ML-GW (G₀W₀@r2SCAN) predicts that Mo2WTe4Se2 (space group P-6m2, #187) has a predicted Eg of 0.7 eV.

ML-HSE06 predicts that Zn3Cu6Sb4Te12 (space group R3, #146) has a predicted Eg of 0.9 eV.

ML-HSE06 gives C13H10Br2N2 (space group C2/c, #15) a predicted Eg of 3.9 eV.

ML-HSE06 predicts that Ga2SnTh (space group P3m1, #156) has a predicted Eg of 0.0 eV.